La2O3 (space group Ia-3), at 300 K by ML-r²SCAN -> heat-capacity-weighted anharmonic phonon linewidth as a percentage of frequency 2.34
LiCoInF6 (space group P4_2nm) by ML-r2SCAN+U -> predicted smallest valence-to-conduction band separation at the same k-point 3.53 eV
KCuAsF6 (space group P3) by ML-r2SCAN+U -> mass per unit volume 3.54 g/cm3
CsTaV2O8 (space group P21/m) by ML-r²SCAN -> predicted band-gap deformation potential dE_g/d ln V -0.86 eV